| Crystal | Symmetry | Method | ω_p,min [eV] |
|---|---|---|---|
| Mg6CoPd3Au2 | P4/mmm | ML-DFT-r2SCAN | 5.21 |
| Zr₅NiAg₂ intermetallic | Pbam | ML-DFT-r2SCAN | 1.90 |